Estimated by a model fitted to DFT

When cubic V$_{3}$Sb(111) on an AlB2-type ThNi$_{2}$(0001) substrate is calculated with surrogate r2SCAN+rVV10, the separation work is 4.87 J/m². When cubic niobium nitride (100) on a trigonal Ho$_{2}$O$_{2}$Se(01$\bar{1}$1) substrate is calculated with surrogate r2SCAN+rVV10 (remark: this method failed a lab check: work of separation), the separation work is 1.33 J/m².